# Neural-network predictions for possibly hypothetical materials (not first-principles results)

## Ti30Si6Sn4Au5Se15 (P1)
ML-r2SCAN+rVV10 results
visible light transmittance of a 10 nm film: 30.1 %

## Au3Pt3Sc8N (R-3m)
ML-DFT-r2SCAN results
visible light transmittance of a 10 nm film: 41.7 %